crystal  theory  remark  rigid work of separation [J/m2]
LiRe on amorphous SiO2  ML-r2SCAN  a learned potential made the glass  1.98